Estimates, from a fitted model

For each compound: ML-estimated elastic constant C11 [gigapascals]; ML-estimated highest Γ-point phonon frequency [cm^-1]; ML-estimated heat conductivity [W/(m K)]; ML-estimated bulk modulus [GPa]; ML-estimated rigidity [GPa]
BaSn3I14 = 17.8, 196, 0.357, 10, 5.5
Pd0.7W0.3 = 358, 227, 38.1, 250, 100
YSiP3O11 = 147, 1289, 2.85, 71, 43
Mn0.2Fe0.8 = 197, 295, 27.9, 140, 80
AgMnCl3 = 52, 254, 0.74, 33, 11
Cs4Cd3F10 = 91, 389, 1.69, 48, 21
V0.62Cr0.38 = 324, 337, 47.5, 190, 62
CoGe2 = 235, 274, 33.5, 140, 68
ZrTaNbVPd2 = 247, 277, 12.8, 170, 58
MnPd2Al2 = 184, 303, 33.5, 130, 49
GdO = 302, 293, 16.0, 150, 80
MgNi = 125, 287, 119, 90, 40
Cu8.06Pd1.544Ni0.25Sn3.146 = 174, 232, 51, 120, 43
NaPrS2 = 92, 245, 2.54, 44, 27
MnBrO3 = 77, 827, 3.06, 24, 18
FeH2 (space group Fm-3m) = 240, 1501, 21.6, 130, 75
Li3GeB3Se8 = 46.1, 821, 1.88, 25, 14
B2Mo5Pb = 377, 577, 19.4, 230, 110
Si12W = 220, 464, 19.0, 120, 90
HBe22 = 288, 990, 155, 110, 140
Mg0.99Mn0.01O2H2 (space group P-3m1) = 160, 4004, 15.7, 41, 37
Tl2H3Br5 = 19.5, 1252, 0.465, 13, 5.3
Ni1.1Mn0.9Al = 178, 350, 23.0, 110, 64
Tl3CdGeTe3As3 = 52, 246, 0.54, 30, 14
ZnCd3Sb2O9 = 240, 744, 3.46, 160, 55
C0.9975Ga0.0025 = 1083, 1368, 1757, 440, 525
CoNiRu = 332, 256, 46.3, 230, 100
Mn2ReRh2O8 = 258, 716, 3.59, 180, 62
MnGe2 = 170, 258, 10.6, 90, 60
HfTe2O8 = 272, 899, 5.7, 140, 90
K3Sr4Pb2F19 = 78, 451, 1.37, 48, 21
ZrC0.83O0.17 = 444, 614, 31.5, 220, 160